{"formula": "Bi2FeLuO6", "sg": "Cm", "xc": "ML-r2SCAN+U", "energy offset of the next same-spin conduction band [eV]": 0.38}
{"formula": "CsNiAlF6", "sg": "Pnma", "xc": "ML-r2SCAN meta-GGA", "energy offset of the next same-spin conduction band [eV]": 0.01}
{"formula": "BaNiSiO4", "sg": "Pnma", "xc": "ML-r2SCAN+U", "energy offset of the next same-spin conduction band [eV]": 0.01}
{"formula": "Gd3Sb5O12", "sg": "I-43m", "xc": "ML-r2SCAN meta-GGA", "energy offset of the next same-spin conduction band [eV]": 0.01}
{"formula": "GaCrZn2O8", "sg": "Cc", "xc": "ML-r2SCAN+U", "energy offset of the next same-spin conduction band [eV]": 0.05}
{"formula": "BaSr2CoIr2F17", "sg": "P21/c", "xc": "ML-r2SCAN+U", "energy offset of the next same-spin conduction band [eV]": 0.00}
{"formula": "Ca2MnVO6", "sg": "P21/c", "xc": "ML-r2SCAN+U", "energy offset of the next same-spin conduction band [eV]": 0.08}
{"formula": "NiPuF6", "sg": "P-1", "xc": "ML-r2SCAN meta-GGA", "energy offset of the next same-spin conduction band [eV]": 0.11}
{"formula": "MnZn4CrF12", "sg": "P-3m1", "xc": "ML-r2SCAN meta-GGA", "energy offset of the next same-spin conduction band [eV]": 0.90}
{"formula": "C7H8MoO7", "sg": "P3221", "xc": "ML-r2SCAN+rVV10", "energy offset of the next same-spin conduction band [eV]": 0.00}
{"formula": "KNa4Co2Te2O12", "sg": "P312", "xc": "ML-r2SCAN+U", "energy offset of the next same-spin conduction band [eV]": 0.24}
{"formula": "ScNi2BAs2O10", "sg": "P2_1/m", "xc": "ML-r2SCAN+U", "energy offset of the next same-spin conduction band [eV]": 0.07}
{"formula": "BaAgMo2O8", "sg": "P-1", "xc": "ML-r2SCAN meta-GGA", "energy offset of the next same-spin conduction band [eV]": 2.43}
{"formula": "CrNbTaO6", "sg": "P42nm", "xc": "ML-r2SCAN+U", "energy offset of the next same-spin conduction band [eV]": 0.06}
{"formula": "Ca3La3AlFe2O12", "sg": "C222_1", "xc": "ML-r2SCAN meta-GGA", "energy offset of the next same-spin conduction band [eV]": 0.02}
{"formula": "Fe2SnPbSe4O16", "sg": "C2/m", "xc": "ML-r2SCAN+U", "energy offset of the next same-spin conduction band [eV]": 0.03}
{"formula": "manganic fluoride", "sg": "R-3", "xc": "ML-r2SCAN+U", "energy offset of the next same-spin conduction band [eV]": 0.31}
{"formula": "B13Gd3O24", "sg": "P1", "xc": "ML-r2SCAN meta-GGA", "energy offset of the next same-spin conduction band [eV]": 0.01}
{"formula": "K2Ag2PuSe4", "sg": "C2/m", "xc": "ML-r2SCAN+rVV10", "energy offset of the next same-spin conduction band [eV]": 0.05}
{"formula": "K3PbCo2F9", "sg": "P-3m1", "xc": "ML-r2SCAN+U", "energy offset of the next same-spin conduction band [eV]": 0.04}
{"formula": "rubidium nickel trichloride", "sg": "P6_3/mmc", "xc": "ML-r2SCAN+U+rVV10", "energy offset of the next same-spin conduction band [eV]": 0.00}
{"formula": "delta-europium pyrosilicate", "sg": "Pnma", "xc": "ML-r2SCAN meta-GGA", "energy offset of the next same-spin conduction band [eV]": 0.00}
{"formula": "Mn5SiO12", "sg": "Cmmm", "xc": "ML-r2SCAN meta-GGA", "energy offset of the next same-spin conduction band [eV]": 0.30}
{"formula": "SrCu2Ge2O7", "sg": "Pnma", "xc": "ML-r2SCAN meta-GGA", "energy offset of the next same-spin conduction band [eV]": 0.00}
{"formula": "Rb3CrCl6", "sg": "P6_3/mmc", "xc": "ML-r2SCAN+U+rVV10", "energy offset of the next same-spin conduction band [eV]": 0.01}
{"formula": "Na2Cu3Ge4O12", "sg": "P-1", "xc": "ML-r2SCAN meta-GGA", "energy offset of the next same-spin conduction band [eV]": 0.03}
{"formula": "RaMnV2O8", "sg": "C2/m", "xc": "ML-r2SCAN+U", "energy offset of the next same-spin conduction band [eV]": 0.19}
{"formula": "Rb2CoPt2Se4", "sg": "Fmmm", "xc": "ML-r2SCAN+rVV10", "energy offset of the next same-spin conduction band [eV]": 0.17}
{"formula": "C13H11NNiO6", "sg": "P-1", "xc": "ML-r2SCAN+rVV10", "energy offset of the next same-spin conduction band [eV]": 0.07}
{"formula": "BaMoF7", "sg": "P2_1/c", "xc": "ML-r2SCAN+U", "energy offset of the next same-spin conduction band [eV]": 0.00}
{"formula": "TbGdH2Cl4", "sg": "P-6m2", "xc": "ML-r2SCAN+rVV10", "energy offset of the next same-spin conduction band [eV]": 0.00}
{"formula": "Cs2CaMnH6", "sg": "P-3m1", "xc": "ML-r2SCAN meta-GGA", "energy offset of the next same-spin conduction band [eV]": 0.54}